Estimated by a model fitted to DFT

compound  method  remark  ideal work of separation (W$_{sep}$) [J/m^2]
fcc Au(100)/orthorhombic Sr$_3$P$_4$(110) interface  estimated r2SCAN+rVV10  this method failed a lab check: work of separation  1.5
orthorhombic BeSiN$_2$(100)/hexagonal CdSe(10$\bar{1}$0) interface  estimated r2SCAN+rVV10  -  1.3
α-Pt$_2$Si(101)/tetragonal Sr$_4$P$_2$O(001) interface  estimated r2SCAN+rVV10  this method failed a lab check: work of separation  1.6
L12 Ni$_3$Si(100)/fcc Pd(100) interface  estimated r2SCAN+rVV10  -  4.6
Pm-3m TmTl(100) on F-43m GaSb(110)  estimated r2SCAN+rVV10  this method failed a lab check: work of separation  2.1
tetragonal NbP(001)/trigonal TiTe$_2$(0001) interface  estimated r2SCAN+rVV10  -  2.1
monoclinic Hf$_2$Te(001)/hexagonal Sm(0001) interface  estimated r2SCAN+rVV10  -  1.8
cubic Cu$_3$TaSe$_4$(110)/cubic ScAuSn(110) interface  estimated r2SCAN+rVV10  -  1.1
rhombohedral PdCoO$_2$(01$\bar{1}$5)/cubic Cs$_2$TeCl$_6$(100) interface  estimated r2SCAN+rVV10  this method failed a lab check: work of separation  0.4
AuCu3-type TmIn$_3$(110)/cubic ZrN(100) interface  estimated r2SCAN+rVV10  -  1.6
Im-3m Li(100) on Fd-3m Ge(111)  estimated r2SCAN+rVV10  this method failed a lab check: work of separation  2.2
cubic VH$_2$(110)/hexagonal YGa$_2$(0001) interface  estimated r2SCAN+rVV10  -  2.4
cubic SrTl(100)/fcc Pb(110) interface  estimated r2SCAN+rVV10  -  1.4
P-3m1 PdTe2(0001) on Pm-3m LaMg(110)  estimated r2SCAN+rVV10  -  2.1
cubic PdCu$_3$(100)/tetragonal Hf$_3$Si$_2$(100) interface  estimated r2SCAN+rVV10  -  4.1
bcc Na(110)/orthorhombic BaCeO$_3$(001) interface  estimated r2SCAN+rVV10  this method failed a lab check: work of separation  0.7